Machine-learning estimates, not calculations

compound  symmetry  case  functional  result
4H-SiC  -  C_i interstitial paired with an extra, interstitial Na atom  ML-estimated HSE06  E_B (neutral) 1.99 eV
hexagonal La2O3  P-3m1  Y substituting for La adjacent to W occupying one La site  ML-estimated HSE06  binding energy of the complex formed via W_La(+1) + Y_La(0) → W_La–Y_La(+1) 0.17 eV
2H-MoS2  P63/mmc  interstitial Cl next to interstitial vanadium (V, which isn't a vacancy)  ML-predicted HSE06  binding energy of the complex (neutral pair from neutral constituents, positive if bound) 1.11 eV
polar orthorhombic HfO2  -  1NN complex of Cd occupying one Hf site with a single Mn atom replacing Hf  estimated HSE06  binding energy associated with Cd_Hf(-2) + Mn_Hf(0) → Cd_Hf–Mn_Hf(-2) 0.2 eV
wurtzite GaN  P63mc  one Ca atom in place of a host Ga atom adjacent to one Ti atom in place of a host Ga atom  ML-predicted HSE06  energy released by the reaction Ca_Ga(-1) + Ti_Ga(+1) → Ca_Ga–Ti_Ga(0) 0.73 eV
bixbyite Sc2O3  -  Ga in place of one O atom paired with a Na atom occupying a Sc site  ML-estimated HSE06  binding energy (attraction positive) for Ga_O(+1) + Na_Sc(-2) → Ga_O–Na_Sc(-1) 1.31 eV
β-Ga2O3  -  Hf on Ga's site next to interstitial Li  surrogate HSE06  binding energy (positive if they attract) (Hf_Ga(+1) + Li_i(+1) → Hf_Ga–Li_i(+2)) -0.39 eV
rhombohedral perovskite LaAlO3  -  defect pair of a Se-for-O substitution and a vanadium interstitial  surrogate HSE06 hybrid DFT  pair binding energy (Se_{O}⁺ + vanadium_{i}³⁺ -> (Se_{O}-vanadium_{i})⁴⁺, energy released on pairing) 0.33 eV
monoclinic ZrO2  -  nearest-neighbor pair of interstitial Li and a Ba_Zr substitution  estimated HSE06  binding energy (positive if they attract) (Ba_Zr(-2) + Li_i(+1) → Ba_Zr–Li_i(-1)) 0.64 eV
diamond-cubic Ge  -  P on Ge's site next to interstitial Li  ML-HSE06  binding energy (positive if they attract) (P_Ge(+1) + Li_i(+1) + 2 e⁻ → P_Ge–Li_i(0)) 0.02 eV
wurtzite AlN  -  Nb substituting for Al with Hf on the Al sublattice as its nearest neighbour  estimated HSE06  fixed-charge binding energy for Hf_Al(+1) + Nb_Al(+1) → Hf_Al–Nb_Al(+2) -0.24 eV
c-Si  -  Mn at an interstitial site in the first coordination shell of C substituting for Si  ML-HSE06  binding energy evaluated at mid-gap 0.07 eV
wurtzite ZnO  -  Mg on the Zn site next to Sb replacing a Zn atom  ML-predicted HSE06  complex binding energy for total charge +1 0.05 eV
corundum (Al2O3)  -  P substituting for Al with the Cu-on-Al substitution as its nearest neighbour  ML-HSE06  binding energy of the pair in charge state +2 0.6 eV
InGaZnO4  P2/m  K on In's site next to Sc on In's site, an ordered alloy  ML-HSE06  binding energy, neutral complex from neutral partners 0.23 eV
c-BN  -  extra, interstitial Be atom beside Lu substituting for B  ML-predicted HSE06  binding energy (positive if they attract) (Lu_B(0) + Be_i(0) → Lu_B–Be_i(0)) 1.01 eV